Yb₅In (No. 12); ML-r²SCAN; plasma frequency: 2.0 eV
Na3Au5S4 (Ccc2); ML-r²SCAN+rVV10; predicted band gap: 2.1 eV
hexagonal GaS(0001)/monoclinic Cu₂GeSe₃(010) stack; ML-r²SCAN+rVV10 (remark: this method failed a lab check); work of separation: 0.2 J/m²
a-MgO-Al₂O₃-Ta₂O₅ (molar ratio 72.6:15.9:11.5); ML-r²SCAN (remark: a learned potential made the glass); formation energy: -3.0 eV/atom